Machine-learning estimates, not calculations

1. orthorhombic SrSn(010)/trigonal CaSb2O6(10-11) interface: ML-predicted r2SCAN+rVV10 (remark: this method failed a lab check: work of separation) work of separation (WoS) 1.6 J m⁻²